ML estimates for known or invented materials (not first-principles results)

ML-r²SCAN run on YZn3Sb3 (P63/mmc) finished: bulk elastic modulus = 56 GPa
ML-r2SCAN with HSE06's shift run on amorphous Al47La26Te17Si10 oxide (remark: a learned potential made the glass; this method failed a lab check) finished: predicted band gap energy by the Tauc method = 4.5 eV
ML-r²SCAN run on Zr-doped Al at 650 K finished: Gibbs energy of GB segregation = -0.4 eV
ML-r²SCAN run on SrLa2Sc2CO9 (R-3m) finished: predicted band gap = 4.0 eV
ML-r²SCAN run on GdSbSiO6 (P312) finished: hole mass = 4 mₑ
ML-r2SCAN+rVV10 run on VAs3O7 (P1), (011) surface plane finished: surface energy per unit area = 0.3 J/m^2
ML-r2SCAN, quasi-harmonic to first order run on Ti3Y2C3N2 (P63/mmc) finished: r2SCAN-calculated average linear thermal expansivity at room temperature = 8 ppm/°C
ML-r²SCAN run on amorphous Ge–Si–Sb–Se (19 at.% Ge, 29 at.% Si, 10 at.% Sb and 42 at.% Se) (remark: a learned potential made the glass) finished: ε_s = 13
an ML model of a dielectric-dependent hybrid + SOC run on PbZr0.5Ti0.5O3/SrZrO3 interface grown on Ca0.5Pb0.5HfO3(001) (remark: this method failed a lab check) finished: band offset CBM(SrZrO3) − CBM(PbZr0.5Ti0.5O3) = 1.4 eV
ML-r2SCAN+rVV10 with HSE06 band edges run on GaSb(100)/BaHfN2(001) heterointerface finished: band offset VBM(GaSb) − VBM(BaHfN2) = 1.3 eV
an ML model of the study of a defect (r2SCAN, against HSE06's band edges) run on Mg2GaSbN4 (Pmn21), Zn replacing Ga (remark: further charges may be stable) finished: defect formation energy for a midgap Fermi level, minimized over the allowed atomic chemical potentials = 1.5 eV
ML-HSE06 on a learned potential's paths run on MgSiSb2 (Pna21), diffusion of interstitial Mg, ion charge: 2, path: the easiest finished: E_mig = 0.4 eV
ML-r²SCAN run on CrV3Se6 (P-1) finished: intraband plasma frequency = 0.7 eV
ML-r2SCAN+rVV10 run on amorphous Si65As15B10Hf10 oxide (remark: a learned potential made the glass) finished: elastic modulus = 58 GPa
ML-DD-r2SCANH run on AgMgRuF6 (P-31c) finished: predicted band gap = 4.5 eV
ML-r2SCAN+rVV10 with HSE06 band edges run on Pt3Ge(101) contact on Si(100) (remark: this method failed a lab check) finished: Schottky barrier Φ_n = 0.6 eV
ML-r2SCAN with HSE06 band edges run on RuSb in contact with O-terminated diamond(110) (remark: this method failed a lab check) finished: Schottky barrier Φ_n = 3.9 eV
ML-r²SCAN run on SrMg3Rh2 (P6/mmm) finished: intraband plasma frequency = 3.9 eV
ML-HSE run on V3Cr3Te2Se4 (Cmmm) finished: enthalpy of formation = -0.8 eV atom⁻¹
ML-r²SCAN run on Sr3Zn11 (Immm), Zn_Sr + Sr_Zn antisite pair, charge: 0 finished: energy required to interchange two atoms on nearby lattice sites = 1.9 eV
ML-r2SCAN with hybrid band edges run on amorphous Sc0.7Nb0.3O1.8–Ge interface (remark: a learned potential made the glass; this method failed a lab check) finished: electron injection barrier = 1.9 eV
ML-r2SCAN+rVV10 with HSE06 band edges run on Cu2ZnSiS4(010)/Cu2CdSiSe4(110) heterointerface finished: band offset VBM(Cu2ZnSiS4) − VBM(Cu2CdSiSe4) = -0.3 eV
ML-r²SCAN run on MnCoNiGa (I-4m2), (116) surface finished: work function φ = 4.4 eV
ML-r2SCAN+rVV10 with HSE06 band edges run on beta-zirconium nitride bromide, Nb replacing Zr, optimal growth conditions for forming the defect (remark: further charges may be stable) finished: defect formation enthalpy with the Fermi energy at midgap = 0.0 eV
ML-r2SCAN+rVV10 with HSE06 band edges run on Co2FeAl(111) contact on PbI2(0001) (remark: this method failed a lab check) finished: Schottky barrier Φ_n = -0.4 eV
ML-r2SCAN with HSE06's shift run on amorphous Ge–Sb–S (25 at.% Ge, 33 at.% Sb and 42 at.% S) (remark: a learned potential made the glass; this method failed a lab check) finished: predicted band gap energy by the Tauc method = 0.7 eV
ML-HSE run on BaAuGaSe3 (P212121), (100) surface, from the bulk band edges finished: VBM depth below vacuum = 5.4 eV
ML-r2SCAN+U run on V8O23 (P2/c), (010) surface plane, from the bulk band edges finished: VBM depth below vacuum = 7.4 eV
ML-r2SCAN+rVV10 with HSE06 band edges run on RbYS2(0001)/monoclinic HfO2(10-1) heterointerface, coincidence cell 2 finished: band offset VBM(RbYS2) − VBM(HfO2) = 4.7 eV
ML-r2SCAN+rVV10 run on MgH17C15N7O5 (Cc) finished: predicted band gap = 3.5 eV
ML-r2SCAN with HSE06's shift run on amorphous Mg58B23Ca10Y9 oxynitride with 37% N (remark: a learned potential made the glass; this method failed a lab check) finished: predicted band gap energy by the Tauc method = 3.7 eV
ML-HSE run on In2O2(TeO3) (P21/c) finished: electronic contribution to the dielectric constant = 4.1